Machine-learning estimates, not calculations

## monoclinic HfO2 (space group P21/c), Na on Hf's site next to S on O's site
surrogate DFT-HSE06 results
remark: shallow levels aren't counted
(5+/3+) thermodynamic transition level above the valence band edge: 1.15 eV